Surrogate-model predictions

ML-estimated r2SCAN gives the +2 state of interstitial Zr atoms in SiC (4H) a migration barrier of 2.11 eV.